ML estimates for known or invented materials (not first-principles results).

When Sn$_2$Ba$_4$Te$_4$Cl$_3$F (space group P$\bar{4}$m2, #115) is calculated with ML-r2SCAN+rVV10, the estimated band-gap energy is 0.51 eV.
We ran ML-r2SCAN+rVV10 on glassy Hf$_9$N (2.259 g/cc) (remark: a learned potential made the glass) and found that its E is 105 GPa.
We ran ML-r2SCAN+rVV10 on a film of B2 TiTc(100) on cubic SrSe(100), lattice match 2 (remark: this method failed a lab check) and found that its ideal work of separation (W$_{sep}$) is 1.40 J/m².
We ran ML-r2SCAN with HSE06 band edges on YIr on H-terminated diamond(110) (remark: this method failed a lab check) and found that its Schottky barrier height for electrons is 4.09 eV.
When Te$_2$W$_2$Se$_2$O$_7$ (space group R3, #146) is calculated with ML-r2SCAN+rVV10, the formation energy is -1.40 eV/atom.
When Ga$_6$Ag$_4$Na(001) (space group I4/mmm, #139) is calculated with ML-DFT-r2SCAN, the work function φ is 3.42 eV.
When AuLaS$_2$ (space group Pc, #7) is calculated with ML-r2SCAN+rVV10, the compression modulus is 51.5 GPa.
We ran ML-DFT-r2SCAN on the (211) surface of Na2Li2Ca8BiSb3O4 (space group Pmmm) and found that its γ$_{surf}$ is 0.83 J/m².